Formula, Theory, Interfacial energy γ [J/m²]
3C-SiC (110)–VCoSi interface, ML-r²SCAN, 2.88
Cr3Ga on AlAs(001), ML-r²SCAN, 1.76
NbAu2 on GaP(001), ML-r²SCAN, 1.12
cadmium telluride (110)–Ca2In interface, ML-r²SCAN, -1.82
VRh on ZnTe(001), ML-r²SCAN, 0.88
Ti2N on GaAs(001), ML-r²SCAN, 0.85
Ta3B4 on ZnSe(001), ML-r²SCAN, 1.65
diamond (111)–ZrCr2 interface, ML-r²SCAN, 2.71
InGaP2 (110)–vanadium interface, ML-r²SCAN, -0.37
indium phosphide (110)–terbium interface, ML-r²SCAN, -3.73
indium phosphide (110)–rhodium monotelluride interface, ML-r²SCAN, 0.29
Ga2AsP (110)–VPt interface, ML-r²SCAN, 0.83
Ga2AsP (110)–terbium interface, ML-r²SCAN, -3.26
ScRu on AlGaSb2(001), ML-r²SCAN, -0.33
silicon (110)–ZrNi3 interface, ML-r²SCAN, 0.11
Nb3Au on ZnO(000-1), ML-r²SCAN, -1.21
CaPb3 on Si(001), ML-r²SCAN, 0.61
PtTe2 on AlGaAs2(001), ML-r²SCAN, 0.65
InGaAs2 (110)–Pd3Sn interface, ML-r²SCAN, 0.50
zinc telluride (001)–niobium disilicide interface, ML-r²SCAN, 1.55
ZrGe on GaN(10-10), ML-r²SCAN, 0.85
zinc oxide (000-1)–CoGa interface, ML-r²SCAN, 0.93
Pd2Ga on c-BN(001), ML-r²SCAN, 4.94
RhSi on CdS(0001), ML-r²SCAN, 1.40
ScNiSi on 4H-SiC(000-1), ML-r²SCAN, 1.69
indium arsenide (110)–diplatinum silicide interface, ML-r²SCAN, 0.84
zinc sulfide (001)–Pt3In interface, ML-r²SCAN, 1.00
cadmium telluride (001)–barium monosilicide interface, ML-r²SCAN, -1.36
cadmium selenide (0001)–zirconium disilicide interface, ML-r²SCAN, -0.67
VPt on InAlP2(001), ML-r²SCAN, 0.57
4H-SiC (0001)–YPt3 interface, ML-r²SCAN, 1.04
zinc telluride (110)–LaNi3 interface, ML-r²SCAN, -0.87